crystal; space group; system; method; valence band maximum below the vacuum level [eV]
Cu₂GaLi₃O₁₁Si₃; P2₁, no. 4; (101) facet; ML-r2SCAN; 5.86
PbIn2Te4; P4/nbm; (001) surface; ML-r²SCAN+rVV10; 5.10
MgO₆PdSe; P312, no. 149; (0001) facet; ML-r2SCAN; 8.14
As₂Ga₂Se₅; C2/m, no. 12; (001) facet; ML-r²SCAN+rVV10; 5.16